Estimates, from a fitted model

ML-estimated energy gap [eV]:
In1.84Lu0.16O3 (R-3c) 3.5
GeInNaS4 3.0
Ba3Ti2O5F4 3.6
Se1.6WO0.4 1.5
CrO0.03Cl2.97 2.1
Ba0.96Y0.04SnO3 3.5
GdInSr2Te5 1.4
GaSb0.48As0.52 0.8
ErO8TaTi2 3.7
Cs2Hg2I8Pd 1.8
SrCdSiSe4 2.9
Cu8SiTe6 1.0
FeO6SeY 2.4
Ag2CuAs0.8Sb0.2S4 1.5
FeS0.75Cr0.25O4 2.4
K2PdBr6 (Fm-3m) 1.6
Ba3MoN4 2.0
FeGdO4Sr 2.4
Cd2S2Se2Sn 1.9
SrAg2TiO4 2.5
KB4.95Au0.05NiO9 3.4
Cd8Se7Te 1.6
Cd5Se2Te3 1.4
AgNaS 1.7
Fe2O8W3 1.1
Fe2O9Pb2Si2 2.6
KLa0.7Sm0.3Te2 2.3
Fe4O12SiZr2 2.3
K2Se4W 1.9
ErEuLiS6Y2 1.9
Ag3Hg2In3S8 1.6
Tl1.96Ag0.04Se 0.55